Approximate values from a learned model for possibly hypothetical materials (not first-principles results).

At the ML-HSE06 level, a (0001)-oriented Na3LaAlSiTe6 surface [R-3, no. 148] (from the bulk band edges) shows an IP of 4.54 eV.

According to ML-r²SCAN, the strontium yttrium cobalt oxide Sr2YCoO5 [P1, no. 1] has a total (electronic + ionic) dielectric constant of 19.0.